Machine-learning estimates, not calculations

| Compound | Theory | Remark | Work of separation W_sep [J m-2] |
|---|---|---|---|
| film of TiSi2(010) [Fddd] on tetragonal PbTiO3(100) | ML-predicted r²SCAN+rVV10 | this method failed a lab check: work of separation | 1.42 |
| P4/mmm Sr2Nb5O9(001) on Fm-3m KF(100) | ML-predicted r²SCAN+rVV10 | this method failed a lab check: work of separation | 0.78 |
| film of Pt(111) on ZrRh3(110) | ML-predicted r²SCAN+rVV10 | - | 4.29 |
| film of SrCaSn(100) on HgI2(001) | ML-predicted r²SCAN+rVV10 | - | 1.43 |
| film of ScAl3(100) on Cs2PtCl6(110) | ML-predicted r²SCAN+rVV10 | this method failed a lab check: work of separation | 1.07 |
| Pbam Y4C5(010) on Fm-3m Rh(100) | ML-predicted r²SCAN+rVV10 | - | 4.11 |
| film of TiTc(110) on ZnCl2(010) | ML-predicted r²SCAN+rVV10 | this method failed a lab check: work of separation | 1.52 |
| Pnma YAlO3(001) on Cmcm SnSe(010) | ML-predicted r²SCAN+rVV10 | - | 0.48 |
| film of LaCuO3(01-12) on Ca4Bi2O(001) | ML-predicted r²SCAN+rVV10 | this method failed a lab check: work of separation | 2.56 |
| Fm-3m Cu(100) on Pm-3m ThTe(111) | ML-predicted r²SCAN+rVV10 | - | 2.38 |
| film of Sc2C(0001) on Ti5Se4(110) | ML-predicted r²SCAN+rVV10 | - | 1.72 |
| film of Pd(100) on ZnGeN2(100) | ML-predicted r²SCAN+rVV10 | this method failed a lab check: work of separation | 2.57 |